Estimates from a network trained on simulations (not calculations)

compound & method & remark & barrier height Φ$_{Bn}$ [eV] \\
\hline
film of HfN on AlP(110) & ML-r2SCAN with HSE06 band edges & this method failed a lab check & 0.63 \\